ML-r2SCAN meta-GGA gives Nb9Pd2S6 in P-62m an elastic constant (C13) of 97 GPa.